Estimates, from a fitted model

Columns: ML-estimated Vickers hardness H_V [GPa]; ML-estimated shear modulus [GPa]; ML-estimated Debye characteristic temperature [K]
FeTi2 = 5.1 46.6 432
Hf3Si = 11 75 270